Estimates, from a fitted model

# ML-estimated Debye temperature [K]; ML-estimated bulk modulus K [GPa]; ML-estimated thermal expansion coefficient [ppm/K]; ML-estimated highest optical phonon frequency [cm⁻¹]; ML-estimated formation enthalpy [eV/atom]
Zr2Ni0.82Fe0.18 | 224 110 12.4 216 -0.34
Ti6Sn6Y | 372 100 11.4 299 -0.52
Ti3In4 | 297 90 13.6 251 -0.26
Ho3B6Ru8 | 366 220 7.6 632 -0.50
HfNbTaP3 | 437 190 7.6 412 -1.12
Si2Ag6Se7 | 162 41 11.8 427 -0.32
Re3Al5Ce2 | 261 120 9.4 410 -0.44
Pb3MnEu5 | 156 35 20.8 155 -0.64
LaPd2.2Zn0.8Si | 251 110 13.4 291 -0.85
BiZnRb | 159 25 24.4 166 -0.35
Ga5CeEr | 287 80 15.0 242 -0.62
Tb0.7Ho0.3NiBi | 256 90 12.2 182 -0.77
C6N | 818 90 8.2 1849 0.15
PrCd2Rh | 193 79 14.8 173 -0.49
Eu2K3Sb3 | 160 21 26.8 161 -0.86
Rh3EuO7 | 411 200 7.9 700 -1.52